Estimates from a network trained on simulations for real and hypothetical materials.

We ran ML-r2SCAN with HSE06 band edges on potassium on the cobalt site in K$_{2}$Co$_{2}$O$_{5}$ (space group #63) (in the growth that favours it most) (remark: further charges may be stable) and found that its formation energy with the Fermi level at midgap is 4.0 eV.